Surrogate-model predictions

Calculations on Ti2O (10-10) (P-3m1) on a Na2PtO2 (011) (Immm) substrate with ML-estimated r2SCAN+rVV10 (remark: this method failed a lab check: work of separation) yield a work of separation of 1.4 J/m².
Calculations on P21/c NdPO4(001) on Fm-3m Rb2PtCl6(110) with ML-estimated r2SCAN+rVV10 yield a work of separation of 0.3 J/m².
Calculations on I-43d Cu15Si4(100) on Fm-3m HfC(100) with ML-estimated r2SCAN+rVV10 yield a work of separation of 2.5 J/m².
Calculations on W (110)/TaSi2 (0001) (C40 type) with ML-estimated r2SCAN+rVV10 (remark: this method has passed no lab check, and failed one on pairs that react) yield a work of separation of 5.1 J/m².
Calculations on Pnma Pt2Ge3(100) on Pm-3m ScPt(111) with ML-estimated r2SCAN+rVV10 yield a work of separation of 3.2 J/m².
Calculations on TiB2 (0001) (P6/mmm) on a PdSb2 (111) (Pa-3) substrate with ML-estimated r2SCAN+rVV10 yield a work of separation of 3.5 J/m².
With ML-estimated r2SCAN+rVV10, we obtain for MgSc2S4 (110) (Fd-3m) on a Ca2Ta2O7 (110) (Fd-3m) substrate a work of separation of 0.7 J/m².
With ML-estimated r2SCAN+rVV10, we obtain for Ti3AlC2 (0001) (P63/mmc) on a Mo (100) (Im-3m) substrate a work of separation of 4.2 J/m².